compound	symmetry	case	functional	result
Ca2RhPd3Si4	P1	-	ML-r2SCAN	energy of the lowest-lying plasmon 16 eV
orthorhombic K4Fe3In	Pmm2	-	ML-r2SCAN	R at λ = 550 nm 43 %
TeH4C8S6	P-1	-	ML-r²SCAN+rVV10	predicted SOC-corrected minimum direct gap 0.8 eV
P63mc BeO(11-20) on Fdd2 TiP2S6(100)	-	-	ML-r²SCAN+rVV10 with HSE06 band edges	Ec(BeO) - Ec(TiP2S6) 5.6 eV
CuCrAs4O12	C2	-	ML-r²SCAN+U shifted to the HSE06 gap	birefringence in the long-wavelength limit 0.07
monoclinic Na4P2S6	C2/m	temperature: 300 K	ML-r2SCAN	κ_lat (c axis) 1.2 W/(m·K)
rhombohedral SrMg3(CO3)4	R32	-	ML-r2SCAN	maximum longitudinal piezoelectric modulus e 0.4 C m⁻²
hexagonal ZrTeAs2	P63/mmc	-	ML-r²SCAN+rVV10	phonon free energy at 600 K -177 meV atom⁻¹